Rough figures, taken from calculations and perturbed at random.

The energy change on moving the impurity from the main interface site to the As site in the first atomic layer of In<sub>0.5</sub>Al<sub>0.5</sub>As for substitutional S on the As or P site at the In<sub>0.5</sub>Al<sub>0.5</sub>As/InP(001) heterointerface (1.43×10¹⁴ per cm²), according to approximate r2SCAN, is about 0.01 eV.
We consider Bi_Ge at the GaAs/Ge(001) heterointerface (1.55×10¹⁴ per cm²), for which the approximate r2SCAN energy on the substitutional site in the interior of Ge relative to the main interface site is about 0.17 eV.
Property: energy change on moving from the main interface site to an interstitial site in the bulk of germanium; system: Cu as an interstitial at the interface of GaAs on Ge(110) (1.46×10¹⁴ per cm²) (remark: another sort of site lies lower); approximate HSE06 value: about 0.03 eV.
Density functional theory with approximate HSE06 puts the substitutional impurity energy on the silicon site in the second atomic plane of Si<sub>0.5</sub>Ge<sub>0.5</sub>, referenced to the principal interface site for an interfacial Al_Ge or Al_Si defect in the Si<sub>0.5</sub>Ge<sub>0.5</sub>/Si(001) heterostructure (1.69×10¹⁴ per cm²) (remark: the alloy is an ordered stand-in) at about 0.0 eV.
In this work, the energy change on moving the impurity from the main interface site to the Ga site in the first atomic layer of GaN for substitutional Fe on the Al or Ga site at the AlN/GaN(0001) heterointerface (2.85×10¹⁴ per cm²) at the approximate r2SCAN level is 0.08 eV.
The value we adopt for the approximate r2SCAN energy change on moving the solute from the main interface site to a substitutional site in the 6th Si atomic layer of Pb in place of Ge or Si at the interface of Ge on Si(111) (1.95×10¹⁴ per cm²) is about 0.1 eV.
Within approximate r2SCAN, the relative energy (Ge site in the 2nd Ge atomic layer vs. main interface site) for the Ge/Si<sub>0.25</sub>Ge<sub>0.75</sub>(001) heterojunction with Cu incorporated interstitially at the interface (1.59×10¹⁴ per cm²) (remark: another sort of site lies lower; the alloy is an ordered stand-in) comes to -0.6 eV.
The approximate r2SCAN interstitial energy in the Si<sub>0.5</sub>Ge<sub>0.5</sub> interior with respect to the main interface site for Li as an interstitial at the interface of Si0.5Ge0.5 on Si(001) (1.69×10¹⁴ per cm²) (remark: the alloy is an ordered stand-in) is 0.0 eV.
Using approximate HSE06, we find that the energy of the interstitial configuration at the interface, measured from the primary interface site for the H interstitial at the interface between GaAs and the Ge(001) substrate (1.55×10¹⁴ per cm²) (remark: another sort of site lies lower) is 0.01 eV.
The approximate HSE06 data give the relative energy (Si site in the 2nd Si atomic layer vs. main interface site) for Pb in place of Ge or Si at the interface of Si0.75Ge0.25 on Si(001) (1.69×10¹⁴ per cm²) (remark: the alloy is an ordered stand-in) as 0.0 eV.
Applied to Zn in place of Al or Ga at the interface of AlAs on GaAs(001) (1.56×10¹⁴ per cm²), approximate r2SCAN gives the relative energy when substituting for Ga in the 8th GaAs atomic layer (main interface site = 0) as about -0.04 eV.
The short answer is that the approximate r2SCAN relative energy (Ge site in the 2nd Ge atomic layer vs. main interface site) for Bi in place of Ge at the interface of GaAs on Ge(001) (1.55×10¹⁴ per cm²) is 0.18 eV.
Using approximate r2SCAN, we find that the energy change on moving from the main interface site to an interstitial site in the bulk of silicon for the Li interstitial at the interface between GaP and the Si(001) substrate (1.69×10¹⁴ per cm²) is 0.04 eV.
The entry for Sn_Ge at the GaAs/Ge(110) heterointerface (1.46×10¹⁴ per cm²) records the approximate r2SCAN impurity energy with respect to the principal interfacial site for Ge-site substitution in the fourth atomic plane of germanium as 0.09 eV.
In this work, the relative energy (Ge site in the 2nd Ge atomic layer vs. main interface site) for Cl as an interstitial at the interface of Ge on Si(110) (1.59×10¹⁴ per cm²) (remark: another sort of site lies lower) at the approximate r2SCAN level is about -0.1 eV.
The predicted relative energy (Ge site in the 2nd Ge atomic layer vs. main interface site) for Al in place of Ge or Si at the interface of Ge on Si(001) (1.69×10¹⁴ per cm²), using approximate HSE06, is -0.04 eV.
